{"formula": "MgGdLiSe3", "sg": "Cmcm", "xc": "ML-r²SCAN+rVV10", "ΔE to next CB (same spin) [eV]": 0.04}
{"formula": "Ni₂Te₃", "sg": "P6₃/mcm", "xc": "ML-r²SCAN+rVV10", "max. atomic moment [μ_B]": 0.334}
{"formula": "K₂Pt₃Se₄", "sg": "P4₁2₁2", "xc": "ML-r²SCAN+rVV10 and r²SCAN", "binding energy of the electron polaron [meV]": 17}
{"formula": "Rh2B", "sg": "P21/c", "xc": "ML-r²SCAN", "predicted SOC-corrected band gap [eV]": 0.00}